MnNb<sub>2</sub>Pd<sub>2</sub> (R-3m), (0001) face by an ML model of the study of adsorption in HSE06+D4 (starting from r2SCAN's structures) → H<sub>2</sub>O adsorption energy (HSE06+D4) -0.46 eV
O<sub>7</sub>Rb<sub>2</sub>Sn<sub>3</sub> (P-1) by ML-r²SCAN → electron band mass 0.36 mₑ
AlCd<sub>4</sub>InMg<sub>12</sub>Se<sub>18</sub>Tl<sub>2</sub> (P1), neutral missing Cd atom (v<sub>Cd</sub>), under cadmium-rich conditions by ML-r²SCAN → formation energy 0.90 eV
melt-quenched amorphous Zr<sub>0.61</sub>Al<sub>0.26</sub>Si<sub>0.13</sub>O<sub>x</sub>N<sub>y</sub> (N/(N+O) = 0.29) by ML-r2SCAN+rVV10 (remark: a learned potential made the glass) → density 4.71 g/cc
Lu2MgO4 (Fd-3m) by ML-r²SCAN → bulk modulus 143 GPa
Pd in Al at 900 K by ML-r²SCAN → ΔG<sub>seg</sub> at grain boundaries -0.36 eV
hexagonal Cr<sub>2</sub>AlC(0001) contact to tetragonal BaMoO<sub>4</sub>(001) by ML-r2SCAN+rVV10 with HSE06 band edges (remark: this method failed a lab check) → electron barrier height 0.88 eV
NdO<sub>4</sub>Sb (P2<sub>1</sub>/c), interstitial Sb (Sb<sub>i</sub>) diffusion, ion charge: 2, path: the easiest by ML-HSE06 on a learned potential's paths → diffusion barrier 1.11 eV
a-Nd<sub>0.6</sub>Y<sub>0.4</sub>O<sub>0.91</sub>N<sub>0.39</sub> in contact with GaN by ML-r2SCAN with hybrid band edges (remark: a learned potential made the glass; this method failed a lab check; 4f levels left out) → conduction band offset (Nd<sub>0.6</sub>Y<sub>0.4</sub>O<sub>0.91</sub>N<sub>0.39</sub> relative to GaN) 0.63 eV
Nb<sub>2</sub>NiO<sub>6</sub> (P-1) by ML-PBEsol → modulus of elasticity in shear 64 GPa
InCo3O6 (C2/m), (131) surface by ML-r2SCAN+U → surface energy 1.48 J/m2
C<sub>15</sub>H<sub>13</sub>NO<sub>4</sub> (P-1), (010) face, from the bulk band edges by ML-HSE06 → IP 5.84 eV